MoMnTeO6 (space group P2_12_12, orthorhombic); ML-r2SCAN+U+rVV10; frequency of the highest longitudinal optical (LO) mode at the Γ point: 975 cm^-1